Machine-learning estimates for known or invented materials.

Formula, Symmetry, Case, Method, Remark, Result
BaCdCuTe3, "Cmcm, #63", -, ML-r2SCAN meta-GGA, -, incompressibility 32.3 GPa
rhombohedral MoS2(0001)/InP(110) heterojunction, -, -, ML-r2SCAN+rVV10 with HSE06 band edges, -, barrier height for holes going from MoS2 to InP -0.10 eV
"β-(AlxIn1−x)2O3 (x = 0.75)–β-Al0.25In0.25Ga1.5O3 heterointerface, (001) orientation, at the in-plane lattice constant of β-Ga2O3", -, -, an ML model of a dielectric-dependent hybrid + spin-orbit coupling, this method failed a lab check, barrier height for holes going from β-Al1.5In0.5O3 to β-Al0.25In0.25Ga1.5O3 -0.29 eV
Ag16Si7O20(PO4), "P1, #1", (211)-oriented surface, ML-r2SCAN meta-GGA, -, specific surface energy 0.63 J m-2
SiC, "P2/m, #10", V_Si, ML-HSE06 hybrid DFT, further charges may be stable, acceptor level (0/−1) above Ev 1.54 eV
CdAs2O6, "P-31m, #162", -, ML-HSE06 hybrid DFT, -, high-frequency relative permittivity 3.58
LaMgPd6, "P4/mmm, #123", -, ML-r2SCAN meta-GGA, -, electrical resistivity at 300 K 19.7 μΩ·cm
TaV6Mo2, "C2/m, #12", (51-2)-oriented surface, ML-r2SCAN meta-GGA, -, specific surface energy 2.81 J m-2
Ti8Al16H, "P3m1, #156", -, ML-r2SCAN meta-GGA, -, formation energy per atom -0.41 eV atom⁻¹
SiRb3, "P6_3/mmc, #194", (10-10)-oriented surface, ML-r2SCAN+rVV10, -, work function φ 1.92 eV
K9Hg5TlTe5, "I-4, #82", (210)-oriented surface, ML-r2SCAN+rVV10, -, specific surface energy 0.34 J m-2
Ti2TaY3, "Cmmm, #65", -, ML-r2SCAN meta-GGA, -, formation energy per atom 0.16 eV atom⁻¹
H2Si2C2O, P-3m1, "neutral O vacancy, O-rich", ML-r2SCAN meta-GGA, -, E_form 5.58 eV
CuAlS2, "I-42d, #122", "Al_i, in the growth environment that most promotes this defect", ML-r2SCAN with HSE06 band edges, further charges may be stable, formation energy (EF = Eg/2) 4.66 eV
"La0.5Bi0.5Ga0.75Sc0.25O3–CaSnO3 heterointerface, (001) orientation, at the in-plane lattice constant of KTaO3", -, -, an ML model of a dielectric-dependent hybrid + spin-orbit coupling, this method failed a lab check, barrier height for electrons going from La0.5Bi0.5Ga0.75Sc0.25O3 to CaSnO3 -0.64 eV
Sc2MgNi2, "P4/mbm, #127", -, ML-r2SCAN meta-GGA, -, formation energy per atom -0.34 eV atom⁻¹
K3CS3Cl, "R-3c, #167", -, ML-GW (G0W0@HSE06), -, estimated band gap 5.59 eV
La2CuNiPb, Cmmm, -, ML-r2SCAN meta-GGA, -, incompressibility 62 GPa
"Ba3Nb2O8(0001)/RbHoSe2(11-20) heterojunction, coincidence cell 2", -, -, ML-r2SCAN+rVV10 with HSE06 band edges, 4f levels left out, barrier height for holes going from Ba3Nb2O8 to RbHoSe2 -2.66 eV
Hg5OS4, "I-4m2, #119", -, ML-r2SCAN meta-GGA, -, elastic shear modulus 12.9 GPa
cubic CsK2Sb, -, "Ge_Sb, in the growth environment that most promotes this defect", ML-r2SCAN+rVV10 with HSE06 band edges, further charges may be stable, formation energy (EF = Eg/2) 0.78 eV
Er2NbAl9Ni3Ag6, "I-4, #82", -, ML-r2SCAN meta-GGA, -, formation energy per atom -0.35 eV atom⁻¹
a-SnO2-In2O3-SiO2-WO3 (molar ratio 54.2:13:20.3:12.4), -, -, ML-r2SCAN+rVV10, a learned potential made the glass, energy of formation ΔEf -2.01 eV atom⁻¹
Ta, Im-3m, dilute Rh solute, ML-r2SCAN meta-GGA, -, heat of solution with respect to the pure elemental solute -1.49 eV
"MgS–MgS1−xSex (x = 0.125) heterointerface, (001) orientation, at the in-plane lattice constant of Al0.25Ga0.75P", -, -, ML-HSE06 + spin-orbit coupling, this method failed a lab check, barrier height for holes going from MgS to MgS0.875Se0.125 -0.29 eV
MgIn2SnAs4, "I-42m, #121", Ni_i, "an ML model of the study of a defect (r2SCAN+rVV10, against HSE06's band edges)", further charges may be stable, "E_form (mid-gap Fermi level, growth conditions favoring the defect) 1.84 eV"
Ba0.5Sr0.5TiO3/CaSnO3 on NdGaO3(001), -, -, an ML model of a dielectric-dependent hybrid + spin-orbit coupling, this method failed a lab check, barrier height for holes going from Ba0.5Sr0.5TiO3 to CaSnO3 1.14 eV
SrCaSi2N4, "I4_1md, #109", -, ML-r2SCAN+rVV10, -, formation energy per atom -1.46 eV atom⁻¹
CuAu(101)/Ca-ended CaSnO3(010) (orthorhombic perovskite structure) stack, -, -, ML-r2SCAN+rVV10 with HSE06 band edges, -, electron Schottky barrier 1.03 eV
TaTe2(20-1) deposited on Be2C(111), -, -, ML-r2SCAN+rVV10 with HSE06 band edges, this method failed a lab check, electron Schottky barrier 1.71 eV
PbZrF6, "C2/m, #12", (11-3)-oriented surface, ML-r2SCAN meta-GGA, -, specific surface energy 0.29 J m-2
Li3Al12Zn2CuNi6O32, P1, -, ML-r2SCANh, -, estimated band gap 1.48 eV